Machine-learning estimates, not calculations

Q: What does ML-predicted HSE06 give for the Ta-Ti pair (Ta_Hf–Ti_Hf) in baddeleyite-type HfO2 (remark: shallow levels aren't counted)?
A: The (3-/2-) charge transition level above the VBM is 5.63 eV.

Task: estimate the ML-predicted HSE06 result for the Cl-P pair (Cl_N–P_N) in wurtzite GaN (remark: shallow levels aren't counted).
Answer: (0/2+) charge transition level above the VBM 2.99 eV